monolayer GeS on Cd(0001) / ML-r²SCAN+rVV10 with HSE06 band edges (remark: this method failed a lab check) / E<sub>c</sub> − E<sub>F</sub> at the interface: 0.75 eV
monolayer SnSe2 on RhTe2 / ML-r²SCAN+rVV10 with HSE06 band edges (remark: this method failed a lab check) / E<sub>c</sub> − E<sub>F</sub> at the interface: 0.17 eV